Machine-learning estimates, not calculations

ML-estimated DFT-HSE06 predicts that a vacancy of Ga next to interstitial Mn in wurtzite GaN (space group P63mc) (remark: shallow levels aren't counted) has a transition level ε(−/2−) measured from the VBM of 2.83 eV. ML-DFT-HSE06 gives the F-C pair (FSi–CSi) in zinc blende silicon carbide (remark: shallow levels aren't counted) a transition level ε(+/0) measured from the VBM of 1.63 eV. ML-DFT-HSE06 gives the N-W pair (N_i–W_Ga) in IGZO (InGaZnO4) (space group P2/m, monoclinic) (ordered alloy phase) (remark: shallow levels aren't counted) a transition level ε(4+/3+) measured from the VBM of 0.59 eV. ML-DFT-HSE06 gives interstitial Cu next to interstitial Na in HfZrO4 (space group Pc) (an ordered alloy) a binding energy of the complex (positive means attraction) for Fermi energy at mid-gap of 0.02 eV.